Output of a DFT surrogate for real and hypothetical materials (not simulated directly)

Crystal  Symmetry  Functional  Reflectance (λ = 550 nm) [%]
Al1 Ga1 Ge1 Mn1 Sm1  P4/nmm  ML-r²SCAN  51.7
Ga1 In1 Sc4 Zr2  P1  ML-r²SCAN  52.6
Cd1 N1 Sc2  Cmcm  ML-r²SCAN  44.8
Mg3 Sr5  P4/mmm  ML-r²SCAN  57.8
Mo1 Se10 Ta4  R3m  ML-r²SCAN+rVV10  32.1
Al2 Ba15 F3 N20 S10  Immm  ML-r²SCAN  14.7
In3 Pd6 Pt16 Zn8  P3  ML-r²SCAN  60.5
Ag7 Pd7 Te19 Ti1  R-3m  ML-r²SCAN  59.1
Ru6PdCu2  Immm  ML-r²SCAN  73.4
Al1 Ge2 Mg1  R-3m  ML-r²SCAN  47.2
Ag1 V1 Zn1  P-6m2  ML-r²SCAN  62.1
Ca1 In1 Y2  Cmmm  ML-r²SCAN  52.1
CaRuSi2  Cmcm  ML-r²SCAN  42.2
Ga9 Ge4 Sc9 Sn2  Pmm2  ML-r²SCAN  54.8
Ca2Zn3Ni2Ge5  P2/m  ML-r²SCAN  49.9
Ti4SnBi  C2/m  ML-r²SCAN  51.1